Learned estimates of DFT results for possibly hypothetical materials (not simulated directly)

According to ML-r²SCANh, tetragonal Sc₂MoO₆ [No. 136] has a static dielectric constant of 53.4. At the ML-DFT-r2SCAN level, orthorhombic BaCeO₃ [No. 62] shows a static dielectric constant of 31.2. At the ML-DFT-r2SCAN level, Mg4Nb3PS8N4 [I-4m2] shows a static dielectric constant of 13.3. At the ML-DFT-r2SCAN level, CuZn2PS [P42/nmc] shows a static dielectric constant of 18.5.